Estimated by a model fitted to DFT

1. Nb₂O₅ (100) covered by Al (001): ML-estimated r2SCAN+rVV10 (remark: this method failed a lab check: a work of adhesion's change between two substrates) W_sep 1.27 J/m²
2. orthorhombic CaB₂O₄ (001) on top of monoclinic SrBi₂O₄ (100): ML-estimated r2SCAN+rVV10 W_sep 0.31 J/m²
3. ZnO (10−10) covered by V (110): ML-estimated r2SCAN+rVV10 (remark: this method failed a lab check: a work of adhesion's change between two substrates) W_sep 2.7 J/m²
4. cubic ScAl₃ (100) on top of orthorhombic FeAl₃Si₂ (001): ML-estimated r2SCAN+rVV10 W_sep 2.93 J/m²
5. I41/amd Mo2N(001) on Pm-3m RbGeI3(100): ML-estimated r2SCAN+rVV10 (remark: this method failed a lab check: work of separation) W_sep 1.36 J/m²
6. tetragonal CuAlS₂ (110) on top of antiperovskite Sr₃BiN (110): ML-estimated r2SCAN+rVV10 W_sep 1.07 J/m²
7. NbC (110) covered by Pd (111): ML-estimated r2SCAN+rVV10 (remark: this method has passed no lab check, and failed one on pairs that react) W_sep 4.21 J/m²
8. F-43m GaSb(110) on Pnma GdGaO3(100): ML-estimated r2SCAN+rVV10 W_sep 0.53 J/m²
9. P4/mmm Sr2Nb5O9(001) on Cmcm YGe(010): ML-estimated r2SCAN+rVV10 W_sep 2.45 J/m²
10. cubic SrTl (100) on top of tetragonal CuInS₂ (110): ML-estimated r2SCAN+rVV10 (remark: this method failed a lab check: work of separation) W_sep 1.64 J/m²
11. cubic BeSe (100) on top of orthorhombic GeAsSe (001): ML-estimated r2SCAN+rVV10 W_sep 0.41 J/m²
12. cubic CaS (100) on top of tetragonal MgF₂ (100): ML-estimated r2SCAN+rVV10 W_sep 0.41 J/m²
13. P4/mmm FePd(101) on I4/mmm Ca4Sb2O(001): ML-estimated r2SCAN+rVV10 (remark: this method failed a lab check: work of separation) W_sep 1.62 J/m²
14. Fm-3m CoSi2(110) on P-3m1 La2O3(0001): ML-estimated r2SCAN+rVV10 (remark: this method failed a lab check: work of separation) W_sep 1.23 J/m²
15. P63/mmc Ti3AlC2(0001) on P63/mmc Nb2GaC(0001): ML-estimated r2SCAN+rVV10 W_sep 4.97 J/m²
16. orthorhombic BeSiN₂ (010) on top of orthorhombic Mg₂SiO₄ (010): ML-estimated r2SCAN+rVV10 W_sep 1.99 J/m²
17. F-43m CdTe(110) on Fm-3m CsH(100): ML-estimated r2SCAN+rVV10 W_sep 0.24 J/m²
18. Fm-3m TaC(100) on P21/m ZrTe3(10-1): ML-estimated r2SCAN+rVV10 W_sep 0.98 J/m²
19. bcc Li (111) on top of tetragonal HfO₂ (001): ML-estimated r2SCAN+rVV10 (remark: this method failed a lab check: work of separation) W_sep 1.32 J/m²
20. NiGe (210) covered by La (111): ML-estimated r2SCAN+rVV10 (remark: this method has passed no lab check, and failed one on pairs that react) W_sep 2.95 J/m²
21. hexagonal Ti₃Se₄ (10-10) on top of hexagonal Re (10-11): ML-estimated r2SCAN+rVV10 W_sep 2.24 J/m²
22. cubic Mg₂Sn (111) on top of rhombohedral NaBiO₃ (0001): ML-estimated r2SCAN+rVV10 W_sep 2.16 J/m²
23. Sr-terminated SrMoO₃ (001) covered by Au (111): ML-estimated r2SCAN+rVV10 (remark: this method has passed no lab check, and failed one on pairs that react) W_sep 1.45 J/m²
24. R-3m CaCN2(11-20) on Pm-3m CsPbBr3(110): ML-estimated r2SCAN+rVV10 W_sep 0.37 J/m²
25. trigonal TiSe₂ (0001) on top of rhombohedral Sr₂NBr (0001): ML-estimated r2SCAN+rVV10 (remark: this method failed a lab check: work of separation) W_sep 0.14 J/m²
26. tetragonal HfSiS (001) on top of tetragonal WSi₂ (001): ML-estimated r2SCAN+rVV10 W_sep 0.93 J/m²
27. R-3m KTbS2(10-14) on F-43m GaAs(110): ML-estimated r2SCAN+rVV10 W_sep 0.52 J/m²
28. F-43m GaN(111)B on P-31m BaSb2O6(11-20): ML-estimated r2SCAN+rVV10 W_sep 2.24 J/m²
29. orthorhombic Sr₂Ta₂O₇ (010) on top of tetragonal AgLaOS (001): ML-estimated r2SCAN+rVV10 W_sep 0.8 J/m²
30. orthorhombic BaPd (010) on top of cubic LuNiSb (110): ML-estimated r2SCAN+rVV10 (remark: this method failed a lab check: work of separation) W_sep 1.36 J/m²
31. Fm-3m TiN(100) on R-3m RbYS2(10-14): ML-estimated r2SCAN+rVV10 (remark: this method failed a lab check: work of separation) W_sep 0.64 J/m²
32. C15 NdPt₂ (110) on top of rhombohedral RbLaSe₂ (10-14): ML-estimated r2SCAN+rVV10 (remark: this method failed a lab check: work of separation) W_sep 1.1 J/m²